Ca₈Sn₂Se₆S₇ (No. 1) by ML-r²SCAN+rVV10 → minimum lattice thermal conductivity 0.66 W/(m K)